Surrogate-model predictions

Calculations on O on Si's site next to interstitial Li in diamond cubic Si (Fd-3m) with ML-HSE06 hybrid DFT yield a binding energy (positive if they attract) (O_Si(0) + Li_i(+1) → O_Si–Li_i(+1)) of 0.9 eV.

Calculations on As on the N site paired with an interstitial O atom in β-Si3N4 (P63/m) with ML-HSE06 hybrid DFT yield a binding energy (positive if they attract) (As_N(0) + O_i(-2) → As_N–O_i(-2)) of 0.65 eV.

With estimated r2SCAN meta-GGA, we obtain for diffusion of interstitial Cr in WSe2 (P63/mmc) (bulk 2H, q = +2) a migration barrier of 1.06 eV.

Calculations on Nb on the Al site paired with Si on the Al site in alpha-Al2O3 (R-3c) with surrogate HSE06 hybrid DFT (remark: shallow levels aren't counted) yield a transition level above valence band (+3/+2) of 3.32 eV.

With surrogate HSE06 hybrid DFT, we obtain for Fe on the Al site paired with an interstitial H atom in wurtzite AlN (P63mc) a binding energy (positive if they attract) (Fe_Al(0) + H_i(-1) → Fe_Al–H_i(-1)) of 0.58 eV.

Calculations on C on Hf's site next to Cu on Zr's site in HfZrO4 (Pc) (an ordered alloy) with ML-estimated HSE06 hybrid DFT (remark: shallow levels aren't counted) yield a transition level above valence band (-3/-5) of 4.75 eV.

With surrogate HSE06 hybrid DFT, we obtain for Cl migration by the interstitial mechanism in La2O3 (P-3m1) (hexagonal, charge +1) a migration barrier of 1.31 eV.

With estimated HSE06 hybrid DFT, we obtain for P on the O site paired with an interstitial H atom in wurtzite ZnO (remark: shallow levels aren't counted) a transition level below conduction band (+4/+2) of 2.48 eV.

With ML-estimated HSE06 hybrid DFT, we obtain for Hf on the In site paired with Mn on the Zn site in InGaZnO4 (P2/m) (atomically ordered alloy) a binding energy (positive if they attract) (between neutral defects) of 0.07 eV.

Calculations on diffusion of interstitial N in HfO2 (Pca21) (polar orthorhombic, q = -3) with estimated HSE06 hybrid DFT yield a migration barrier of 1.28 eV.

Calculations on Ga on the Zr site paired with an interstitial N atom in monoclinic ZrO2 with ML-HSE06 hybrid DFT (remark: shallow levels aren't counted) yield a transition level above valence band (0/-2) of 2.94 eV.

With ML-predicted r2SCAN meta-GGA, we obtain for diffusion of interstitial Hf in CaF2 (Fm-3m) (fluorite-type, q = +2) a migration barrier of 2.23 eV.

With surrogate HSE06 hybrid DFT, we obtain for Hf on the Ge site paired with I on the O site in alpha-quartz GeO2 a binding energy (positive if they attract) (between neutral defects) of 0.43 eV.

With ML-estimated HSE06 hybrid DFT, we obtain for V_Sn-mediated Be_Sn diffusion in SnO2 (P42/mnm) (rutile, q = -6) a migration barrier of 1.83 eV.

With estimated HSE06 hybrid DFT, we obtain for Sb on Ga's site next to interstitial O in wurtzite GaN (P63mc) a binding energy (positive if they attract) (between neutral defects) of 3.16 eV.

Calculations on Ca on La's site next to Na on Al's site in rhombohedral LaAlO3 (R-3c) with estimated HSE06 hybrid DFT (remark: shallow levels aren't counted) yield a transition level above valence band (+2/+1) of 0.1 eV.

Calculations on Be on the Si site paired with P on the Si site in alpha-quartz SiO2 with ML-estimated HSE06 hybrid DFT (remark: shallow levels aren't counted) yield a transition level above valence band (-1/-3) of 7.64 eV.

Calculations on Ag on the Ti site paired with In on the Ti site in rutile TiO2 with ML-estimated HSE06 hybrid DFT yield a binding energy (positive if they attract) (Fermi level at the host's own trapped hole's level) of 0.26 eV.

With ML-HSE06 hybrid DFT, we obtain for Be on the Si site paired with Pd on the Si site in 4H-SiC (P63mc) (remark: shallow levels aren't counted) a transition level above valence band (+1/0) of 0.14 eV.

Calculations on Sn on C's site next to interstitial Li in C (Fd-3m) with ML-estimated HSE06 hybrid DFT yield a binding energy (positive if they attract) (between neutral defects) of 1.37 eV.

With estimated HSE06 hybrid DFT, we obtain for an interstitial F atom paired with an interstitial H atom in c-BAs (remark: shallow levels aren't counted) a transition level above valence band (-1/-2) of 1.75 eV.

With ML-r2SCAN meta-GGA, we obtain for V_Cd-mediated Sc_Cd diffusion in CdTe (F-43m) (zinc-blende, q = -1) a migration barrier of 1.19 eV.

Calculations on As on Ga's site next to interstitial Cu in beta-Ga2O3 (C2/m) with estimated HSE06 hybrid DFT yield a binding energy (positive if they attract) (As_Ga(0) + Cu_i(+1) → As_Ga–Cu_i(+1)) of 0.44 eV.

Calculations on B on the Si site paired with Be on the Si site in zircon-type HfSiO4 with ML-predicted HSE06 hybrid DFT yield a binding energy (positive if they attract) (B_Si(-1) + Be_Si(-1) → B_Si–Be_Si(-2)) of 0.12 eV.